Estimated by a model fitted to DFT

Formula & System & Functional & Result \\
\hline
θ-Al2O3 & Hf_Al-Lu_Al pair & ML-estimated HSE06 & binding energy (positive if they attract) (Hf_Al(0) + Lu_Al(0) → Hf_Al–Lu_Al(0)) 0.34 eV \\
alpha-quartz GeO2 & nearest-neighbor pair of substitutional N on the O sublattice and Cd on the Ge site & estimated HSE06 & binding energy (positive if they attract) (Cd_Ge(0) + N_O(0) → Cd_Ge–N_O(0)) 2.38 eV \\
rutile TiO2 & P_Ti-N_i complex & surrogate HSE06 & pair binding energy at total charge 0 0.61 eV \\
bixbyite In2O3 & H interstitial immediately neighbouring a single Si atom replacing In & ML-estimated HSE06 & energy lowering upon pairing, Si_In(+1) + H_i(+1) → Si_In–H_i(+2) 0.3 eV \\